Surrogate-model predictions

According to ML-estimated r2SCAN+rVV10, R-3c Fe2O3(0001) on Fm-3m SrCl2(111) has an ideal work of separation of 0.84 J/m².
According to ML-estimated r2SCAN+rVV10, R-3c Al2O3(0001) on R-3m KSmS2(0001) has an ideal work of separation of 0.74 J/m².
At the ML-estimated r2SCAN+rVV10 level, a fcc Co (100)/orthorhombic Si₂N₂O (100) junction (remark: this method failed a lab check: work of separation) shows an ideal work of separation of 2.27 J/m².
According to ML-estimated r2SCAN+rVV10, Fm-3m Al(111) on I4/mmm ZrH2(101) has an ideal work of separation of 1.9 J/m².
At the ML-estimated r2SCAN+rVV10 level, a fcc Al (110)/L21 Co₂FeAl (111) junction shows an ideal work of separation of 4.39 J/m².
At the ML-estimated r2SCAN+rVV10 level, a rhombohedral Bi (0001)/cubic TaIr₃ (100) junction shows an ideal work of separation of 2.62 J/m².
According to ML-estimated r2SCAN+rVV10, Pm-3m TaIr3(110) on R-3m KLuS2(10-14) (remark: this method failed a lab check: work of separation) has an ideal work of separation of 2.12 J/m².
According to ML-estimated r2SCAN+rVV10, a tetragonal CdSnAs₂ (100)/tetragonal CdSiAs₂ (101) junction has an ideal work of separation of 0.78 J/m².
According to ML-estimated r2SCAN+rVV10, a CsCl-type TmTl (110)/cubic CsPbBr₃ (110) junction (remark: this method failed a lab check: work of separation) has an ideal work of separation of 1.04 J/m².
At the ML-estimated r2SCAN+rVV10 level, a tetragonal MoO₂ (100)/rhombohedral Ni₃C (011̄2) junction shows an ideal work of separation of 1.88 J/m².
At the ML-estimated r2SCAN+rVV10 level, a bcc Cr (100)/rocksaline MgMoN₂ (0001) junction (remark: this method failed a lab check: work of separation) shows an ideal work of separation of 1.44 J/m².
According to ML-estimated r2SCAN+rVV10, Fm-3m Yb(100) on Cmc21 Bi2GeO5(100) (remark: this method failed a lab check: work of separation) has an ideal work of separation of 2.57 J/m².
At the ML-estimated r2SCAN+rVV10 level, Sr(111) on SrHfO3(001) (orthorhombic perovskite structure) (remark: this method failed a lab check: a work of adhesion's change between two substrates) shows an ideal work of separation of 0.92 J/m².
At the ML-estimated r2SCAN+rVV10 level, the interface between Hf (0001) and Sr-terminated SrZrO₃ (101) (orthorhombic perovskite structure) (remark: this method failed a lab check: a work of adhesion's change between two substrates) shows an ideal work of separation of 1.4 J/m².
At the ML-estimated r2SCAN+rVV10 level, Fm-3m SrO(100) on Pnnm FeSe2(101) shows an ideal work of separation of 0.48 J/m².
According to ML-estimated r2SCAN+rVV10, a tetragonal InGaP₂ (112) [zincblende (110)]/β-YSF (101̄0) junction has an ideal work of separation of 0.71 J/m².
At the ML-estimated r2SCAN+rVV10 level, P21212 Pd7Se4(010) on P6/mmm ThIr5(10-10) shows an ideal work of separation of 3.14 J/m².
At the ML-estimated r2SCAN+rVV10 level, a hexagonal ZnS (0001)A/orthorhombic Y₃TaO₇ (110) junction shows an ideal work of separation of 1.11 J/m².
At the ML-estimated r2SCAN+rVV10 level, a rock-salt NaI (100)/cubic CdTe (100) junction shows an ideal work of separation of 0.37 J/m².
According to ML-estimated r2SCAN+rVV10, a cubic Fe (110)/orthorhombic Rh₂O₃ (001) junction (remark: this method failed a lab check: work of separation) has an ideal work of separation of 4.12 J/m².
According to ML-estimated r2SCAN+rVV10, a cubic ScAl₃ (110)/cubic ZrB₁₂ (110) junction has an ideal work of separation of 3.68 J/m².
According to ML-estimated r2SCAN+rVV10, a CaCu5-type YCo₅ (112̄1)/cubic ScNiSb (110) junction (remark: this method failed a lab check: work of separation) has an ideal work of separation of 2.88 J/m².
At the ML-estimated r2SCAN+rVV10 level, a cubic SrCl₂ (110)/skutterudite IrAs₃ (110) junction shows an ideal work of separation of 0.62 J/m².
According to ML-estimated r2SCAN+rVV10, an orthorhombic Ru₂Si (010)/antiperovskite K₃AuO (110) junction (remark: this method failed a lab check: work of separation) has an ideal work of separation of 0.71 J/m².